Ge(NH2)2F2 (C2/m, monoclinic)
functional: ML-r2SCAN+rVV10
hydrostatic bulk modulus: 34 GPa

LaPtAl6 (P4/mmm)
functional: ML-DFT (r2SCAN)
hydrostatic bulk modulus: 96 GPa

Sm2Co7B3 (P6/mmm)
functional: ML-DFT (r2SCAN)
hydrostatic bulk modulus: 181 GPa

YSc3Ga5FeCo6 (Cmmm, orthorhombic)
functional: ML-DFT (r2SCAN)
hydrostatic bulk modulus: 114 GPa

Sr2AgV3Br9 (C2/m, monoclinic)
functional: ML-r2SCAN+U
hydrostatic bulk modulus: 27 GPa

Ta2Al6Ag2Sn2PdRu12 (P4/nmm, tetragonal)
functional: ML-DFT (r2SCAN)
hydrostatic bulk modulus: 218 GPa

ordered Mg0.5Cd0.5Cl2 (C2/m, monoclinic)
functional: ML-r2SCAN+rVV10
hydrostatic bulk modulus: 22 GPa

Y2AuSi2 (P4/mbm)
functional: ML-DFT (r2SCAN)
hydrostatic bulk modulus: 98 GPa

Y2TeS2 (P-3m1, trigonal)
functional: ML-r2SCAN+rVV10
hydrostatic bulk modulus: 64 GPa

zirconium fluoride (Fdd2, orthorhombic)
functional: ML-DFT (r2SCAN)
hydrostatic bulk modulus: 91 GPa

CsNaMg2P2 (P4mm)
functional: ML-DFT (r2SCAN)
hydrostatic bulk modulus: 33 GPa

LiBiGe3Te5 (Cm)
functional: ML-r2SCAN+rVV10
hydrostatic bulk modulus: 33 GPa

La5MgSi2 (I4/mcm, tetragonal)
functional: ML-DFT (r2SCAN)
hydrostatic bulk modulus: 38 GPa

Zn3Cu6Si2Sn3Mo2O22 (C2/c, monoclinic)
functional: ML-DFT (r2SCAN)
hydrostatic bulk modulus: 139 GPa

Be10Ge3O16 (R-3m)
functional: ML-r2SCAN+U
hydrostatic bulk modulus: 193 GPa

C13H10CuBr2O4 (P3m1)
functional: ML-r2SCAN+rVV10
hydrostatic bulk modulus: 15 GPa

Ba2Pt2YSn3 (Cm)
functional: ML-DFT (r2SCAN)
hydrostatic bulk modulus: 54 GPa

Na6FeO4 (P63mc, hexagonal)
functional: ML-DFT (r2SCAN)
hydrostatic bulk modulus: 58 GPa

Ca2CoPd3Ga4 (P-4m2)
functional: ML-DFT (r2SCAN)
hydrostatic bulk modulus: 89 GPa

Mn3AsO8 (P63mc, hexagonal)
functional: ML-r2SCAN+U
hydrostatic bulk modulus: 154 GPa

C4H14O6As2Sn (P21/c, monoclinic)
functional: ML-r2SCAN+rVV10
hydrostatic bulk modulus: 12 GPa

Sc2OsZn (Fm-3m, cubic)
functional: ML-r2SCAN+rVV10
hydrostatic bulk modulus: 129 GPa

YGeAsO6 (P-31c, trigonal)
functional: ML-DFT (r2SCAN)
hydrostatic bulk modulus: 174 GPa

Sr2Nb3O8 (C2/m, monoclinic)
functional: ML-r2SCAN+U
hydrostatic bulk modulus: 115 GPa

ordered In0.5Ga0.5Ni2SbO6 (R3, rhombohedral)
functional: ML-DFT (r2SCAN)
hydrostatic bulk modulus: 196 GPa

BaFe2Co3Ge9 (P-4m2)
functional: ML-DFT (r2SCAN)
hydrostatic bulk modulus: 103 GPa

CrGaSi23OsPt (Cm, monoclinic)
functional: ML-DFT (r2SCAN)
hydrostatic bulk modulus: 109 GPa

CaGeIrO6 (P-31c, trigonal)
functional: ML-DFT (r2SCAN)
hydrostatic bulk modulus: 109 GPa

AgMg2ScSe4 (I-42m, tetragonal)
functional: ML-r2SCAN+rVV10
hydrostatic bulk modulus: 51 GPa

HgCd2Se3 (Fdd2, orthorhombic)
functional: ML-DFT (r2SCAN)
hydrostatic bulk modulus: 52 GPa

Sc2Mn12Al5 (R-3m, rhombohedral)
functional: ML-DFT (r2SCAN)
hydrostatic bulk modulus: 75 GPa

Ca2AgSn2SbS7 (Cc, monoclinic)
functional: ML-r2SCAN+rVV10
hydrostatic bulk modulus: 39 GPa